Calculated results with some random noise added

Q: What does approximate HSE06 hybrid DFT give for the Nb-S pair (Nb_Hf–S_O) in baddeleyite-type hafnium oxide (remark: a level of Nb_Hf–S_O may be missing)?
A: The complex binding energy ((Nb_Hf-S_O)^{+} formed from Nb_Hf^{+} + S_O^{0}, > 0 is attractive) is 0.02 eV.